Machine-learning estimates, not calculations

ML-r2SCAN+rVV10 predicts that R-3m PtCoO₂(0001) with a P6/mmm NbB₂(0001) overlayer has a work of separation of 7 J/m².
ML-r2SCAN+rVV10 predicts that P6₃/mmc Ti₃SiC₂(10-12) with a P4/mmm TiAl(001) overlayer has a work of separation of 4.2 J/m².
ML-r2SCAN+rVV10 gives Pm-3m Ba₃SnO(100) with a Cmcm ZrSi₂(010) overlayer a work of separation of 2.1 J/m².
ML-r2SCAN+rVV10 predicts that R-3m B₆As(01-12) with a 6H SiC(0001)A overlayer has a work of separation of 3.4 J/m².
ML-r2SCAN+rVV10 predicts that Fd-3m Ge(111) with a P4/nmm NdOCl(001) overlayer has a work of separation of 0.4 J/m².
ML-r2SCAN+rVV10 predicts that R-3m PtTe(0001) with a C2/m CuAl(001) overlayer has a work of separation of 1.3 J/m².
ML-r2SCAN+rVV10 gives Fm-3m RbBr(110) with a Fm-3m BaO(100) overlayer a work of separation of 0.3 J/m².
ML-r2SCAN+rVV10 predicts that Fm-3m DyH₂(110) with a P2₁3 CoSi(100) overlayer has a work of separation of 2.1 J/m².